Machine-learning estimates for possibly hypothetical materials (not calculations):

PbTiO3/LaScO3 on Ba0.5Sr0.5Zr0.5Ti0.5O3(001); an ML model of a dielectric-dependent hybrid + SOC (remark: this method failed a lab check); barrier height for holes going from PbTiO3 to LaScO3: 1.1 eV
Ba0.5Sr0.5Zr0.75Ti0.25O3/SrZrxTi1−xO3 (x = 0.75) heterojunction on a (001) PbZr0.5Sn0.5O3 substrate; an ML model of a dielectric-dependent hybrid + SOC (remark: this method failed a lab check); barrier height for holes going from Ba0.5Sr0.5Zr0.75Ti0.25O3 to SrZr0.75Ti0.25O3: 0.0 eV